# Predictions of a model fitted to DFT for real and hypothetical materials (not calculations)

We ran ML-DFT-HSE06 on Al on Sn's site in BeSnP2 (I-42d) (remark: further charges may be stable) and found that its acceptor ionization energy (0/-) is 0.0 eV.